- FeSn on ZnO(10-10): ML-r²SCAN with HSE06 band edges (remark: this method failed a lab check) n-type barrier height -0.01 eV